A fitted model's guesses for known or invented materials (not calculations):

Crystal & Symmetry & Functional & Lowest plasma frequency [eV] \\
\hline
Sr6Zn2Al & Immm & ML-r²SCAN & 1.51 \\
YNiCu2Sn4 & R-3m & ML-r²SCAN & 3.62 \\